RaCr2Cu2As2O13 (space group P-3) / ML-r2SCAN+U / estimated band gap: 0.67 eV
cubic ScNiSb(110) contacted by orthorhombic Pt3Ge2(001) / ML-r2SCAN+rVV10 with HSE06 band edges (remark: this method failed a lab check) / n-SBH: 0.30 eV
LiNdGeO4 (space group Pbcn, #60), at a temperature of 300 K / ML-r²SCAN / monoisotopic lattice thermal conductivity: 4.8 W/(m K)
Hf2ZnF (001) (space group Cmcm, #63) / ML-r²SCAN / γ_surf: 1.29 J/m^2
film of face-centered cubic Pt(111) on monoclinic BiO2(111) / ML-r2SCAN+rVV10 (remark: this method failed a lab check) / work of interfacial separation: 1.97 J/m^2
film of full-Heusler Co2FeAl(100) on trigonal Mg3Nb6O11(11-20) / ML-r2SCAN+rVV10 (remark: this method failed a lab check) / work of interfacial separation: 2.71 J/m^2
CuTi4S8 (space group R-3m, #166) / ML-r²SCAN / estimated band gap: 0.00 eV
Ca2ScPO6 (space group P21/c, #14) / ML-HSE / optical dielectric constant: 3.61